formula, space group, method, result
Ba4SrSi5O15, R-3m, "ML-HSE06, on the structure from r²SCAN", HSE06 electronic dielectric constant 2.8
cesium lithium tantalum oxide (CsLi2Ta3O9), R-3c, ML-r²SCANh, electronic dielectric constant 4.2
SrBrF, P4/nmm, ML-r²SCAN, electronic dielectric constant 3.0
Y9Sc18AsN26, Pmmm, ML-HSE06, electronic dielectric constant 9